Machine-learning estimates, not calculations

Pm-3m BaMoO3(110) on I-42d CdGeAs2(100) by ML-r2SCAN+rVV10 (remark: this method failed a lab check: work of separation) -> work of separation W_sep 0.8 J m⁻²
Ag2F (01-11) on Ni3P (101) by ML-r2SCAN+rVV10 -> work of separation W_sep 1.89 J m⁻²
NbAs (101) on VH2 (111) by ML-r2SCAN+rVV10 -> work of separation W_sep 2.12 J m⁻²
Mg (10-10) on tetragonal HfO2 (101) by ML-r2SCAN+rVV10 (remark: this method failed a lab check: work of separation) -> work of separation W_sep 0.96 J m⁻²
SrTiO3 (110) on ZrMo2O8 (001) by ML-r2SCAN+rVV10 -> work of separation W_sep 1.28 J m⁻²
Pnma HfSi(110) on Fm-3m Pt(110) by ML-r2SCAN+rVV10 -> work of separation W_sep 5.18 J m⁻²
Fm-3m Rh(111) on Pnma IrSi(011) by ML-r2SCAN+rVV10 -> work of separation W_sep 3.99 J m⁻²
R-3m KSmS2(0001) on P-421m BaSe3(101) by ML-r2SCAN+rVV10 -> work of separation W_sep 0.49 J m⁻²
I4/mmm ZrAl3(001) on P4/nmm BiOF(001) by ML-r2SCAN+rVV10 (remark: this method failed a lab check: work of separation) -> work of separation W_sep 1.03 J m⁻²
NbAs (101) on MoSi2 (001) by ML-r2SCAN+rVV10 -> work of separation W_sep 2.8 J m⁻²
interface between La (111) and rock salt-type TiC (110) by ML-r2SCAN+rVV10 (remark: this method has passed no lab check, and failed one on pairs that react) -> work of separation W_sep 3.66 J m⁻²
Ti (0001) on LiRhO2 (10-14) by ML-r2SCAN+rVV10 (remark: this method failed a lab check: work of separation) -> work of separation W_sep 5.75 J m⁻²
PdHg (101) on CrB4 (001) by ML-r2SCAN+rVV10 -> work of separation W_sep 2.45 J m⁻²
MoC (10-10) on Bi2S3 (100) by ML-r2SCAN+rVV10 (remark: this method failed a lab check: work of separation) -> work of separation W_sep 0.86 J m⁻²
CaI2 (0001) on BiO2 (100) by ML-r2SCAN+rVV10 -> work of separation W_sep 0.17 J m⁻²
HoS (100) on ScRh3 (100) by ML-r2SCAN+rVV10 -> work of separation W_sep 3.09 J m⁻²
P4/nmm ThOTe(001) on I-42d ZnSnSb2(100) by ML-r2SCAN+rVV10 -> work of separation W_sep 0.18 J m⁻²
PdGe (101) on BaPd (010) by ML-r2SCAN+rVV10 -> work of separation W_sep 1.83 J m⁻²
Pd4S (001) on GeS (001) by ML-r2SCAN+rVV10 (remark: this method failed a lab check: work of separation) -> work of separation W_sep 1.88 J m⁻²
Pm-3m TbMg(110) on R-3m CsICl2(01-12) by ML-r2SCAN+rVV10 (remark: this method failed a lab check: work of separation) -> work of separation W_sep 2.26 J m⁻²
TaMoN (001) on K (100) by ML-r2SCAN+rVV10 -> work of separation W_sep 0.58 J m⁻²
TaB (001) on TaNi3 (010) by ML-r2SCAN+rVV10 -> work of separation W_sep 5.4 J m⁻²
MoSe2 (0001) on Ba2MgWO6 (111) by ML-r2SCAN+rVV10 -> work of separation W_sep 0.44 J m⁻²
Cmcm SrSn(111) on I-42d CuAlSe2(110) by ML-r2SCAN+rVV10 (remark: this method failed a lab check: work of separation) -> work of separation W_sep 1.07 J m⁻²
VIr3 (111) on CaCN2 (01-12) by ML-r2SCAN+rVV10 (remark: this method failed a lab check: work of separation) -> work of separation W_sep 1 J m⁻²
ZrSiSe (001) on TiAlN2 (001) [rock salt (100)] by ML-r2SCAN+rVV10 -> work of separation W_sep 1.19 J m⁻²
interface between Pb (111) and δ-MoN-type MoN (10−10) by ML-r2SCAN+rVV10 (remark: this method has passed no lab check, and failed one on pairs that react) -> work of separation W_sep 0.98 J m⁻²
Ru (10-10) on LiZnP (110) by ML-r2SCAN+rVV10 (remark: this method failed a lab check: work of separation) -> work of separation W_sep 2.73 J m⁻²
Fm-3m NaCl(110) on Pnma SrZrO3(001) by ML-r2SCAN+rVV10 -> work of separation W_sep 1.09 J m⁻²
LaTaO4 (100) on LaScO3 (001) by ML-r2SCAN+rVV10 -> work of separation W_sep 1.62 J m⁻²
P63/mmc Ti(10-10) on P6/mmm LaZn5(10-10) by ML-r2SCAN+rVV10 -> work of separation W_sep 3.36 J m⁻²
rhombohedral InSe (0001) on BaCu2S2 (101) by ML-r2SCAN+rVV10 -> work of separation W_sep 0.27 J m⁻²